Estimated by a model fitted to DFT

{"formula": "Pm-3m NbIr3(110) grown on Fm-3m LiH(100)", "xc": "ML-predicted r²SCAN+rVV10", "remark": "this method failed a lab check: work of separation", "work of separation per unit area [J/m²]": 2.82}